Estimated by a model fitted to DFT

{"formula": "o-HfO2", "sg": "Pca21", "case": "complex of substitutional C on the Hf sublattice and a Ni_i interstitial", "xc": "surrogate HSE06", "Fermi-level-dependent binding energy at the conduction band's bottom [eV]": 1.86}
{"formula": "4H-SiC", "case": "Bi_Si-Sc_Si complex", "xc": "ML-HSE06", "binding energy (attraction positive) for Bi_Si(+1) + Sc_Si(0) → Bi_Si–Sc_Si(+1) [eV]": 0.1}
{"formula": "rhombohedral YOF", "case": "Cr_i in the +2 charge state", "xc": "ML-r2SCAN", "rate-limiting migration barrier [eV]": 2.03}
{"formula": "bromellite (BeO)", "case": "nearest-neighbour configuration of a vacant Be site and one Co atom in an interstitial position", "xc": "ML-estimated HSE06", "binding energy (positive if they attract) (Fermi level at mid-gap) [eV]": 3.32}
{"formula": "sinoite (Si2N2O)", "case": "first-neighbour pair formed by the N-on-O substitution and one As atom in place of a host Si atom", "xc": "ML-predicted HSE06", "equilibrium binding energy at the conduction band's bottom [eV]": -0.9}
{"formula": "2H-WS2", "sg": "P63/mmc", "case": "1NN complex of Ti at a site normally held by W with one Si atom in place of a host W atom", "xc": "surrogate HSE06", "remark": "shallow levels aren't counted", "ε(0/-1) − E_V [eV]": 0.06}
{"formula": "wurtzite AlN", "sg": "P63mc", "case": "Na_Al-N_i complex", "xc": "ML-predicted HSE06", "remark": "shallow levels aren't counted", "transition level above valence band (+3/+2) [eV]": 0.03}
{"formula": "m-ZrO2", "case": "Ga_Zr substitution beside substitutional As on the O sublattice", "xc": "surrogate HSE06", "fixed-charge binding energy (q = +7) [eV]": 2.19}
{"formula": "β-Ga2O3", "case": "substitutional Te on the O sublattice beside a Sc atom occupying a Ga site", "xc": "ML-HSE06", "energy lowering upon pairing, Sc_Ga(0) + Te_O(0) → Sc_Ga–Te_O(0) [eV]": -0.08}
{"formula": "wurtzite GaN", "case": "nearest-neighbour configuration of Sr at a site normally held by Ga and Sn substituting for Ga", "xc": "estimated HSE06", "pair binding energy (Sn_Ga(+1) + Sr_Ga(0) → Sn_Ga–Sr_Ga(+1)) [eV]": 0.13}
{"formula": "bixbyite Sc2O3", "case": "one B atom in place of a host Sc atom in the first coordination shell of the As-on-Sc substitution", "xc": "surrogate HSE06", "remark": "shallow levels aren't counted", "-2/-3 thermodynamic level (from VBM) [eV]": 5.31}
{"formula": "θ-Al2O3", "sg": "C2/m", "case": "F atom occupying an O site paired with Mo at an Al site", "xc": "estimated HSE06", "binding energy in the neutral charge state [eV]": 1.82}
{"formula": "SiO2", "case": "mobile interstitial I with charge -1, α-quartz", "xc": "ML-estimated HSE06", "activation energy for migration [eV]": 0.4}
{"formula": "crystalline InGaZnO4, with Ga and Zn ordered in rows", "case": "interstitial Bi atoms carrying total charge +3", "xc": "ML-HSE06", "migration energy [eV]": 1.44}
{"formula": "MoS2", "sg": "P63/mmc", "case": "Sb interstitial in the +1 charge state, bulk 2H", "xc": "ML-predicted r2SCAN", "kinetic barrier to long-range diffusion [eV]": 0.98}
{"formula": "BN", "sg": "F-43m", "case": "one Ca atom in place of a host B atom with Sr substituting for B as its nearest neighbour", "xc": "estimated HSE06", "binding energy at E_F = the valence band's top [eV]": 1.8}
{"formula": "hexagonal La2O3", "case": "nearest-neighbor pair of C substituting for La and C substituting for La", "xc": "surrogate HSE06", "remark": "shallow levels aren't counted", "position of the -2/-4 level above the VBM [eV]": 4.1}
{"formula": "tetragonal SrTiO3", "sg": "I4/mcm", "case": "Al_Sr-In_Ti pair", "xc": "estimated HSE06", "complex binding energy with E_F at the host's own trapped hole's level [eV]": 0.07}
{"formula": "wurtzite ZnO", "case": "germanium on the zinc site paired with interstitial iron", "xc": "ML-HSE06", "neutral binding energy [eV]": 0.51}
{"formula": "GaSb", "sg": "F-43m", "case": "Hf(i) [+2], zinc-blende", "xc": "ML-HSE06", "migration barrier [eV]": 1.69}
{"formula": "rock-salt MgO", "case": "complex of C at a site normally held by O and one Sr atom in place of a host Mg atom at nearest-neighbour separation", "xc": "ML-predicted HSE06", "remark": "shallow levels aren't counted", "+1/0 transition level relative to the CBM (downward) [eV]": 3.97}
{"formula": "zinc-blende GaP", "case": "vacant P site adjacent to the Sc_Ga substitutional defect", "xc": "ML-predicted HSE06", "remark": "shallow levels aren't counted", "ε(-1/-2) above the valence band maximum [eV]": 1.89}
{"formula": "β-Si3N4", "sg": "P63/m", "case": "strontium on the silicon site beside lanthanum replacing a silicon atom", "xc": "surrogate HSE06", "binding energy (positive if they attract) (Fermi level at the conduction band's bottom) [eV]": -0.53}
{"formula": "diamond cubic Si", "sg": "Fd-3m", "case": "Cl_i-Ni_i complex", "xc": "ML-predicted HSE06", "remark": "shallow levels aren't counted", "transition level above valence band (+1/0) [eV]": 1.02}